crystal	space group	system	functional	energy to exchange two nearby atoms [eV]
YScInAl	#99	(In_Al + Al_In) defect complex, charge: 0	ML-r²SCAN	0.13
V4ZnNiO12	#2	one nickel and one vanadium atom with their lattice sites swapped, charge: 0	ML-r²SCAN	2.05
NpCu3Sb2P8	#20	(Cu_Sb + Sb_Cu) defect complex, charge: 0	ML-r2SCAN+rVV10	1.43
PtPd	#123	(Pt_Pd + Pd_Pt) defect complex, charge: 0	ML-r²SCAN	0.22
W12ZrN7	R-3	W and Zr on each other's sites, charge: 0	ML-r²SCAN	1.00
TiPt7Si2	#139	(Pt_Si + Si_Pt) defect complex, charge: 0	ML-r²SCAN	2.76
La2Pt3Ge4Si	Amm2	Ge and La on each other's sites, charge: 0	ML-r²SCAN	3.43
RhGe	#12	(Rh_Ge + Ge_Rh) defect complex, charge: 0	ML-r²SCAN	2.37
CaMg6Ni6Ru4O24	#67	(Mg_Ru + Ru_Mg) defect complex, charge: 0	ML-r²SCAN	0.75
Eu5Hf3Te12	#189	(Eu_Hf + Hf_Eu) defect complex, charge: 0	ML-r²SCAN	1.54
Bi4S3	#166	(Bi_S + S_Bi) defect complex, charge: 0	ML-r2SCAN+rVV10	-0.04
Au₃Sb₄Tb₃	I-43d	Au–Tb antisite pair, charge: 0	ML-r²SCAN	3.43